Estimated by a model fitted to DFT

crystal  symmetry  system  functional  result
α-Al2O3  -  nearest-neighbor pair of a Li_Al substitution and a silver atom occupying an aluminum site  ML-estimated HSE06  binding energy (positive if they attract) (between neutral defects) 1.07 eV
wurtzite GaN  -  one Be atom in an interstitial position as a nearest neighbour of substitutional Sr on the Ga site  ML-estimated HSE06  energy lowering upon pairing, Sr_Ga(-1) + Be_i(+2) → Sr_Ga–Be_i(+1) 1.54 eV
4H-SiC  -  Mg_Si substitution next to a Si atom occupying a C site  estimated HSE06  energy lowering upon pairing, Mg_Si(-2) + Si_C(0) → Mg_Si–Si_C(-2) -0.3 eV
zircon-type HfSiO4  -  potassium interstitial beside zirconium at a silicon site  ML-estimated HSE06  binding energy in the neutral charge state 1.02 eV
zinc-blende InP  -  Si_In-C_i pair  estimated HSE06  reaction energy gain for Si_In(+1) + C_i(-1) → Si_In–C_i(0) 1.09 eV
orthorhombic Si2N2O  -  yttrium replacing a silicon atom beside sodium replacing a silicon atom  surrogate HSE06  binding energy evaluated at the conduction band's bottom -1.32 eV
cubic BAs  -  Mg-on-B substitution and Ga substituting for As on neighbouring sites  ML-estimated HSE06  defect-pair binding energy for Ga_As(0) + Mg_B(-1) + h⁺ → Ga_As–Mg_B(0) 0.58 eV
Hf0.5Zr0.5O2 in hafnia's polar orthorhombic form, with Hf and Zr in alternate (001) planes  -  nearest-neighbor pair of an extra, interstitial fluorine atom and titanium on the hafnium site  ML-predicted HSE06  pair binding energy for a Fermi level at the host's own trapped hole's level 0.05 eV
rutile TiO2  -  La on Ti's site next to Sb on Ti's site  ML-estimated HSE06  reaction energy gain for La_Ti(-1) + Sb_Ti(0) → La_Ti–Sb_Ti(-1) -0.04 eV
silicon  -  interstitial Cl next to interstitial Cu  estimated HSE06  defect-pair binding energy for Cl_i(+1) + Cu_i(+1) → Cl_i–Cu_i(+2) -0.06 eV
zinc-blende ZnS  F-43m  interstitial S next to interstitial Zn  ML-predicted HSE06  binding energy (positive if they attract) (S_i(0) + Zn_i(0) → S_i–Zn_i(0)) 1.31 eV
bulk 2H-WS2  -  Mg on W's site next to Ti on W's site  ML-HSE06  binding energy (positive if they attract) (Fermi level at the valence band's top) 0.65 eV
bixbyite Y2O3  -  nearest-neighbor pair of interstitial Cu and Mg replacing an Y atom  ML-estimated HSE06  binding energy (positive if they attract) (Mg_Y(-1) + Cu_i(-1) → Mg_Y–Cu_i(-2)) 0.11 eV
monoclinic HfO2  P21/c  Sc_Hf-Fe_i complex  ML-predicted HSE06  complex binding energy for total charge -2 0.06 eV
zinc-blende AlAs  -  complex of a fluorine atom occupying an arsenic site and a Hf_Al substitution  surrogate HSE06  complex binding energy for total charge +1 0.91 eV
SiGe, ordered as zinc blende (the real alloy is random)  -  indium replacing a silicon atom next to phosphorus at a germanium site  ML-estimated HSE06  E_B (neutral) 1.88 eV
rhombohedral perovskite LaAlO3  -  Ca on La's site next to Zr on La's site  ML-HSE06  binding energy (positive if they attract) (Ca_La(+1) + Zr_La(+1) → Ca_La–Zr_La(+2)) 0.16 eV
wurtzite ZnO  -  C on Zn's site next to N on O's site  ML-predicted HSE06  binding energy (positive if they attract) (C_Zn(+2) + N_O(-1) → C_Zn–N_O(+1)) 2.56 eV
beta-Ga2O3  C2/m  I replacing an O atom beside substitutional As on the Ga sublattice  ML-HSE06  energy gain upon As_Ga(+2) + I_O(+3) → As_Ga–I_O(+5) -1.69 eV
periclase (MgO)  -  nearest-neighbour pair of a single Ti atom replacing Mg and the Se_O substitutional defect  ML-HSE06  pair binding energy (Se_O(0) + Ti_Mg(+1) → Se_O–Ti_Mg(+1)) 0.42 eV
bixbyite In2O3  Ia-3  Cl at a site normally held by O in the first coordination shell of As on the O sublattice  surrogate HSE06  Fermi-level-dependent binding energy at the conduction band's bottom 0.51 eV
α-quartz SiO2  -  F-on-O substitution next to the Li interstitial  estimated HSE06  binding energy for F_O(-1) + Li_i(+1) → F_O–Li_i(0) 1.76 eV
monoclinic ZrO2  -  Y replacing a Zr atom beside substitutional Mg on the Zr sublattice  ML-predicted HSE06  binding energy (positive if they attract) (Mg_Zr(+1) + Y_Zr(0) → Mg_Zr–Y_Zr(+1)) 0.9 eV
zinc-blende GaAs  F-43m  extra, interstitial oxygen atom beside magnesium replacing a gallium atom  ML-estimated HSE06  E_B (neutral) 0.3 eV